These calculated values have been blurred a little, so none is exact

compound & symmetry & system & functional & remark & binding energy (positive if they attract) (N_O(-1) + Ta_Hf(-5) → N_O–Ta_Hf(-6)) [eV] \\
\hline
hafnium oxide & #29 & nitrogen–tantalum complex (NO–TaHf) & approximate HSE & some electrons of N_O–Ta_Hf(-6) may be the host's own; N_O–Ta_Hf(-6) may not be converged; some electrons of Ta_Hf(-5) may be the host's own; Ta_Hf(-5) may not be converged & -0.52 \\